Estimates, from a fitted model

Columns: ML-estimated resistivity [μΩ-cm]; ML-estimated mean atomic volume [Å³]; ML-estimated thermal conductivity [W/(m K)]; ML-estimated linear coefficient of thermal expansion [ppm/°C]
Ti<sub>0.1</sub>Nb<sub>1.9</sub>AgC: 69 14.90 15.0 7.5
Co1 Sn3: 57 20.8 14.2 14.7
Ag9 As7 Eu2 Mn3: 165 19.72 0.90 19.4
C1 Pb1 Y3: 54 23.2 16.0 9.5
Co2Sn3: 71 18.02 12.9 13.4
Cs1 S4 Ti2: 319 23.7 0.92 21.9
Ce0.9Sr2.1InC0.934N0.025: 175 29.4 1.08 12.6
Ce3 P5 V1: 260 20.7 2.22 12.2